1. monoclinic Sr3Li4CaF12 [C2/c]: ML-r2SCAN hole Frohlich coupling 18
2. orthorhombic ZnSbS [Pbca]: ML-r2SCAN estimated least direct gap with spin-orbit coupling 0.8 eV